Calculated results with some random noise added

{"compound": "hafnium oxide (HfO₂)", "space_group": "P2₁/c, no. 14", "system": "diffusion of the N_O-V_O complex, monoclinic, +1 charge state", "method": "approximate r²SCAN", "migration barrier (along [1 -1 0]) [eV]": 2.77}
{"compound": "β-gallium oxide", "space_group": "C2/m, no. 12", "system": "S atom occupying an O lattice site next to a Cl atom occupying an O lattice site", "method": "approximate HSE", "binding energy (positive if they attract) (Cl_O(+1) + S_O(0) → Cl_O–S_O(+1)) [eV]": -0.1}
{"compound": "α-alumina", "space_group": "R3̄c, no. 167", "system": "Si atom occupying an Al lattice site next to a C atom occupying an Al lattice site", "method": "approximate HSE", "remark": "C_Al–Si_Al(-3) has rearranged away from the named sites; the host may rearrange around C_Al–Si_Al(-3); the host may rearrange around C_Al(-3)", "binding energy (positive if they attract) (C_Al(-3) + Si_Al(0) → C_Al–Si_Al(-3)) [eV]": 3.43}
{"compound": "hafnium silicate (HfSiO₄)", "space_group": "I4₁/amd, no. 141", "system": "B hopping between interstitial positions, zircon-type, +3 charge state", "method": "approximate HSE", "migration barrier (along [0 0 1]) [eV]": 0.75}
{"compound": "beta-silicon nitride", "space_group": "P6₃/m, no. 176", "system": "Si monovacancy next to a C atom occupying a Si lattice site", "method": "approximate HSE", "remark": "C_Si–v_Si(+2) can rearrange into a lower defect; the host may rearrange around C_Si–v_Si(+2); C_Si–v_Si(+1) can rearrange into a lower defect; the host may rearrange around C_Si–v_Si(+1); C_Si–v_Si can rearrange into a lower defect", "transition level above valence band (+2/+1) [eV]": -0.02}
{"compound": "zinc-blende GaAs", "space_group": "F-43m", "system": "C on As's site next to a vacancy of Ga", "method": "approximate HSE", "remark": "C_As–v_Ga(0) can rearrange into a lower defect; the host may rearrange around C_As–v_Ga(0); C_As–v_Ga can rearrange into a lower defect", "transition level above valence band (0/-1) [eV]": 0.38}
{"compound": "monoclinic zirconia", "space_group": "P2₁/c, no. 14", "system": "interstitial F atom next to a F atom occupying an O lattice site", "method": "approximate HSE", "remark": "F_O–F_i can rearrange into a lower defect", "transition level above valence band (0/-1) [eV]": 5.23}
{"compound": "4H-SiC", "space_group": "P63mc", "system": "C on Si's site next to a vacancy of Si", "method": "approximate HSE", "remark": "C_Si–v_Si can rearrange into a lower defect; v_Si can rearrange into a lower defect", "binding energy (positive if they attract) (C_Si(0) + v_Si(0) → C_Si–v_Si(0)) [eV]": 0.6}
{"compound": "wurtzite GaN", "space_group": "P63mc", "system": "C on N's site next to In on Ga's site", "method": "approximate HSE", "transition level above valence band (0/-1) [eV]": 1.07}
{"compound": "scandium oxide (Sc₂O₃)", "space_group": "Ia3̄, no. 206", "system": "Ag hopping between interstitial positions, bixbyite, +1 charge state", "method": "approximate r²SCAN", "migration barrier (in all three dimensions) [eV]": 1.19}
{"compound": "carbon (C)", "space_group": "Fd3̄m, no. 227", "system": "substitutional Ge next to substitutional As", "method": "approximate HSE", "remark": "As_C–Ge_C(-1) has rearranged away from the named sites; the host may rearrange around As_C–Ge_C(-1)", "transition level above valence band (+1/-1) [eV]": 4.16}
{"compound": "HZO (HfZrO₄)", "space_group": "Pc, no. 7", "system": "O monovacancy next to a Sc atom occupying a Hf lattice site, ordered alloy", "method": "approximate HSE", "transition level above valence band (-1/-2) [eV]": 5.01}
{"compound": "zinc-blende GaSb", "space_group": "F-43m", "system": "Si on Sb's site next to a vacancy of Ga", "method": "approximate HSE", "remark": "Si_Sb–v_Ga can rearrange into a lower defect", "binding energy (positive if they attract) (Fermi level at mid-gap) [eV]": -0.45}
{"compound": "low quartz (silica)", "system": "interstitial H atom next to a Si monovacancy", "method": "approximate HSE", "remark": "v_Si–H_i(-3) may not be converged", "transition level below conduction band (-2/-3) [eV]": 3.22}